Au3In deposited on ZnS(110) / ML-r2SCAN / interfacial energy per unit area (γ_int) 0.60 J/m2
interface between La3Ti and a-Al2O3 / ML-r2SCAN (remark: a learned potential made the glass) / work of adhesion Wad for rigid separation 3.30 J/m2
CsPtPuO6 (space group P312, no. 149) / ML-r2SCAN / electron effective mass 12.9 m₀
Th3N4 (space group I-43d, no. 220), (332) slab, from the bulk band edges / ML-r2SCAN / ionisation energy 3.09 eV
amorphous 98SiO2-2Ta2O5 (mol%) / ML-HSE06 (remark: a learned potential made the glass) / predicted bandgap with tail states 6.22 eV
TaBi2SbPb2O12 (space group P-1, no. 2) / ML-r2SCAN / K0 120 GPa
I solute in W at 650 K / ML-r2SCAN / ΔG_seg at grain boundaries -2.36 eV
Ta(111) contact to monolayer MoSi2N4 / ML-r²SCAN+rVV10 / work of adhesion W_adh for rigid separation 0.61 J/m2
ZnSnO3 (space group R-3, no. 148), point defect Co_Sn, Δμ at the growth limit of lowest defect ΔHf / ML-r²SCAN with HSE06 band edges (remark: further charges may be stable) / ΔHf (EF = E_VBM + Eg/2) 1.32 eV
SiGe (Ge content 28.125%)/SiGe (Ge content 50%) heterostructure, pseudomorphic on ZnS(110) / ML-HSE06 + SOC (remark: this method failed a lab check) / valence band offset ΔEv (positive if lower in the second layer) -0.25 eV
trigonal GaPO4(0001) covered by hexagonal MoP(0001) / ML-r²SCAN+rVV10 with HSE06 band edges (remark: this method failed a lab check) / n-type Schottky barrier height 2.03 eV
CoLu2O4 (space group Fd-3m, no. 227) / ML-HSE06 / formation energy per atom -2.97 eV atom⁻¹
a-InO1.29N0.14 gate dielectric on monolayer WS2 / ML-r²SCAN with hybrid band edges (remark: a learned potential made the glass; this method failed a lab check) / conduction band offset (CBO, the insulator minus the semiconductor) -1.19 eV
CaAgZnGe2 (space group I-4m2, no. 119) / ML-PBEsol / shear modulus 37.1 GPa
PtTe contact to monolayer MoSe2 / ML-r²SCAN+rVV10 / work of adhesion W_adh for rigid separation 0.33 J/m2
V3Si on GaN(000-1) / ML-r2SCAN / interfacial energy per unit area (γ_int) 0.95 J/m2
cubic NaBr(100) covered by cubic Al(100) / ML-r²SCAN+rVV10 with HSE06 band edges (remark: this method failed a lab check) / n-type Schottky barrier height 2.50 eV
a-B0.72Ba0.22Al0.06O1.39 / ML-r²SCAN+rVV10 (remark: a learned potential made the glass) / formation energy E_f -2.80 eV atom⁻¹
In0.1875Ga0.8125As0.0625Sb0.9375/In0.125Al0.0625Ga0.8125As heterostructure, pseudomorphic on InP(001) / ML-HSE06 + SOC (remark: this method failed a lab check) / conduction band offset ΔEc (positive if lower in the first layer) -0.52 eV
Ti2NbSi2 (space group P4/mbm) / ML-r2SCAN / predicted electronic band gap 0.00 eV
Cs4Fe2O5 (space group C2/c, no. 15), (10-1) slab, from the bulk band edges / ML-HSE06 / ionisation energy 3.48 eV
Cmc21 Al4CO4(110) on I-42d CuInSe2(101), fit 2 / ML-r²SCAN+rVV10 with HSE06 band edges / valence band offset ΔEv (positive if lower in the substrate) -1.94 eV
orthorhombic NiSb2(010)/cubic SrO(100) interface / ML-r²SCAN+rVV10 (remark: this method failed a lab check) / work of separation 0.47 J/m2
GeSi3O8 (space group P3221, no. 154), substitutional vanadium on the Ge site / ML-r²SCAN with HSE06 band edges (remark: further charges may be stable) / transition level ε(+1/0) measured from the VBM 3.26 eV
orthorhombic Ba2In2O5(100) covered by cubic ErSb(100) / ML-r²SCAN+rVV10 with HSE06 band edges (remark: this method failed a lab check; 4f levels left out) / n-type Schottky barrier height 0.59 eV
ClScTeS (space group R3m, no. 160) / ML-r²SCAN+rVV10 / plasma frequency 2.94 eV
ErBi2O4Cl (space group P4/mmm, no. 123), point defect Er_Bi, Δμ at the growth limit of lowest defect ΔHf / ML-r²SCAN with HSE06 band edges (remark: further charges may be stable) / ΔHf (EF = E_VBM + Eg/2) 0.37 eV
TiSi deposited on 3C-SiC(100) / ML-r²SCAN with HSE06 band edges (remark: this method failed a lab check) / n-type Schottky barrier height 0.29 eV
a-Ge60Sb12Se16Te12 / ML-r2SCAN (remark: a learned potential made the glass) / low-frequency dielectric constant 26.6
Fddd SrN6(011) on I-42d CdGeAs2(101) / ML-r²SCAN+rVV10 (remark: this method failed a lab check) / work of separation 0.35 J/m2
La5As4S (space group Immm, no. 71), (110) slab / ML-r2SCAN / r²SCAN ΔE_ads(H) 0.18 eV
Rb2CdBr4 (space group Pnma, no. 62) / ML-r²SCAN+rVV10 (remark: without LO-TO splitting) / highest optical phonon frequency at Γ 198 cm⁻¹